Machine-learning estimates, not calculations

{"compound": "rutile TiO2", "space_group": "P42/mnm", "system": "K on Ti's site next to a vacancy of O", "method": "ML-HSE06", "binding energy Eb (EF at midgap, energy released on pairing) [eV]": 1.04}
{"compound": "zinc-blende ZnS", "space_group": "F-43m, no. 216", "system": "migration of the Ta interstitial, +2 charge state", "method": "estimated HSE06", "migration barrier [eV]": 1.27}
{"compound": "h-BN", "space_group": "P6_3/mmc, no. 194", "system": "Ca-Sc pair (Ca(B)–Sc(B))", "method": "ML-predicted HSE06", "remark": "shallow levels aren't counted", "(+1/0) thermodynamic transition level above the valence band edge [eV]": 1.61}
{"compound": "4H-SiC", "system": "In-Pt pair (In(Si)–Pt(C))", "method": "ML-estimated HSE06", "remark": "shallow levels aren't counted", "(+3/+1) thermodynamic transition level above the valence band edge [eV]": 0.58}
{"compound": "α-quartz SiO2", "space_group": "P3_221, no. 154", "system": "B-Re pair (B(Si)–Re(Si))", "method": "ML-predicted HSE06", "binding energy Eb (EF at the VBM, energy released on pairing) [eV]": 0.49}
{"compound": "GaN (gallium nitride)", "system": "Ag-Mn pair (Ag(Ga)–Mn(Ga))", "method": "ML-predicted HSE06", "binding energy Eb ((Ag(Ga)-Mn(Ga))′′′ from Ag(Ga)′′ + Mn(Ga)′, energy released on pairing) [eV]": -0.87}
{"compound": "monoclinic ZrO2", "space_group": "P2_1/c, no. 14", "system": "W-H pair (W(Zr)–H(i))", "method": "ML-predicted HSE06", "remark": "shallow levels aren't counted", "(+3/+2) thermodynamic transition level above the valence band edge [eV]": 2.82}
{"compound": "hafnon (HfSiO4)", "system": "As-Te pair (As(Hf)–Te(O))", "method": "ML-predicted HSE06", "remark": "shallow levels aren't counted", "(+5/+3) thermodynamic transition level above the valence band edge [eV]": 0.27}
{"compound": "cuprite (Cu2O)", "system": "Re-Na pair (Re(Cu)–Na(i))", "method": "ML-HSE06", "remark": "shallow levels aren't counted", "(+2/+1) thermodynamic transition level above the valence band edge [eV]": 1.01}
{"compound": "bixbyite In2O3", "space_group": "Ia-3, no. 206", "system": "migration of the W interstitial, +6 charge state", "method": "ML-predicted HSE06", "migration barrier [eV]": 1.78}
{"compound": "monoclinic HfO2", "system": "Ta-Ti pair (Ta(Hf)–Ti(Hf))", "method": "estimated HSE06", "binding energy Eb (neutral pair from neutral constituents, energy released on pairing) [eV]": 1.16}
{"compound": "WS2", "space_group": "P63/mmc", "system": "Si migration by the interstitial mechanism, bulk 2H, charge 0", "method": "ML-HSE06", "migration barrier [eV]": 0.86}
{"compound": "β-Si3N4", "space_group": "P63/m", "system": "C on Si's site next to Sr on Si's site", "method": "ML-predicted HSE06", "remark": "shallow levels aren't counted", "(+2/+1) thermodynamic transition level above the valence band edge [eV]": 0.13}
{"compound": "zinc-blende BAs", "space_group": "F-43m, no. 216", "system": "migration of the C interstitial, +2 charge state", "method": "ML-estimated r2SCAN", "migration barrier [eV]": 1.17}
{"compound": "zinc-blende AlAs", "space_group": "F-43m", "system": "Te on As's site next to interstitial Cl", "method": "ML-predicted HSE06", "remark": "shallow levels aren't counted", "(+2/0) thermodynamic transition level above the valence band edge [eV]": 0.77}
{"compound": "fluorite-type CaF2", "space_group": "Fm-3m, no. 225", "system": "migration of the In interstitial, +1 charge state", "method": "ML-predicted r2SCAN", "migration barrier [eV]": 1.11}
{"compound": "ZnO (zinc oxide)", "system": "B–vacancy pair moving on the Zn sublattice, -1 charge state", "method": "ML-estimated r2SCAN", "migration barrier [eV]": 2.03}
{"compound": "α-SnO", "space_group": "P4/nmm", "system": "Cl on O's site next to interstitial N", "method": "surrogate HSE06", "binding energy Eb (neutral pair from neutral constituents, energy released on pairing) [eV]": 0.9}
{"compound": "ZrSiO4", "space_group": "I41/amd", "system": "Ca on Zr's site next to La on Zr's site", "method": "estimated HSE06", "remark": "shallow levels aren't counted", "(-1/-3) thermodynamic transition level above the valence band edge [eV]": 1.35}
{"compound": "Au", "system": "C–vacancy pair moving on the Au sublattice", "method": "surrogate r2SCAN", "migration barrier [eV]": 0.44}
{"compound": "rhombohedral AlLaO3", "system": "Sc-Cr pair (Sc(Al)–Cr(i))", "method": "surrogate HSE06", "remark": "shallow levels aren't counted", "(+4/+3) thermodynamic transition level above the valence band edge [eV]": 0.63}
{"compound": "AlN (aluminum nitride)", "system": "C-Zn pair (C(N)–Zn(Al))", "method": "ML-predicted HSE06", "binding energy Eb (EF at the CBM, energy released on pairing) [eV]": -0.71}
{"compound": "GaAs (gallium arsenide)", "system": "Ag-Ca pair (Ag(Ga)–Ca(Ga))", "method": "surrogate HSE06", "binding energy Eb ((Ag(Ga)-Ca(Ga))′′′ from Ag(Ga)′′ + Ca(Ga)′, energy released on pairing) [eV]": -0.55}
{"compound": "HfZrO4 (hafnium zirconium oxide)", "space_group": "Pc, no. 7", "system": "vacancy-Cu pair (V(Hf)–Cu(i)), long-range-ordered alloy", "method": "ML-HSE06", "remark": "shallow levels aren't counted", "(+1/-1) thermodynamic transition level above the valence band edge [eV]": 1.43}